Ti4FeTe2 [I4/m]; ML-r2SCAN; average acoustic velocity 3.07 km/s
Pt5NiAl2 [Cmmm]; ML-r2SCAN; average acoustic velocity 2.81 km/s
La3Tb9Co2Sn4Ru2 [P-1]; ML-r2SCAN; average acoustic velocity 2.20 km/s
Ba3MgO4 [P-6m2]; ML-r2SCAN; average acoustic velocity 2.67 km/s
C11H10ZnN2O5 [P-1]; ML-r2SCAN+rVV10; average acoustic velocity 2.46 km/s
Sr3Ca3Sb3O2 [I4/mmm]; ML-r2SCAN; average acoustic velocity 2.80 km/s
Ca2Ag15Ge4O16 [P2_1]; ML-r2SCAN; average acoustic velocity 1.92 km/s
Eu2Ir2Si3Sn [Cm]; ML-r2SCAN; average acoustic velocity 2.54 km/s
MnP-type CoP; ML-r2SCAN; average acoustic velocity 4.74 km/s
Ga4CoSe7 [P-3m1]; ML-r2SCAN+rVV10; average acoustic velocity 2.06 km/s
FeB2Ga [P4/mmm]; ML-r2SCAN; average acoustic velocity 4.63 km/s
As8Sb4S3 [P21/m]; ML-r2SCAN; average acoustic velocity 1.95 km/s
Ba2MnZn2As2O2 [I4/mmm]; ML-r2SCAN; average acoustic velocity 2.91 km/s
Pd9InSb2 [P4/mmm]; ML-r2SCAN; average acoustic velocity 2.47 km/s
La6Ac3SbSe2 [C2/m]; ML-r2SCAN+rVV10; average acoustic velocity 1.97 km/s
Sc5As4Se [I41/amd]; ML-r2SCAN; average acoustic velocity 3.98 km/s
Ta3N [C222_1]; ML-r2SCAN; average acoustic velocity 2.90 km/s
YScGe [P4/nmm]; ML-r2SCAN; average acoustic velocity 3.66 km/s
V7Co6 [R-3m]; ML-r2SCAN; average acoustic velocity 4.11 km/s
Sr4Y2AlBSe10 [P-1]; ML-r2SCAN+rVV10; average acoustic velocity 2.53 km/s
Ta2NTe2 [P-3m1]; ML-r2SCAN+rVV10; average acoustic velocity 1.98 km/s
MnCoCuIn [F-43m]; ML-r2SCAN; average acoustic velocity 2.80 km/s
HoCu4Y8 [I4/mmm]; ML-r2SCAN; average acoustic velocity 2.27 km/s
Ho3CoZr7 [Cmcm]; ML-r2SCAN; average acoustic velocity 2.40 km/s
CoHf2O5 [Cmcm]; ML-r2SCAN; average acoustic velocity 3.13 km/s
AcZn2PN4 [I-42m]; ML-r2SCAN; average acoustic velocity 3.72 km/s
Sc6Al5V6C4 [Pmmm]; ML-r2SCAN; average acoustic velocity 5.28 km/s
RhSrP [P-62m]; ML-r2SCAN; average acoustic velocity 2.88 km/s
V6Al2C [Fm-3m]; ML-r2SCAN; average acoustic velocity 4.14 km/s
Mg8Re8As3N21 [C2/m]; ML-r2SCAN; average acoustic velocity 3.53 km/s
Ti3Mn2Co3Cu4Pt8 [P2]; ML-r2SCAN; average acoustic velocity 2.71 km/s
Ag3Y3TiSe8 [R-3m]; ML-r2SCAN; average acoustic velocity 1.90 km/s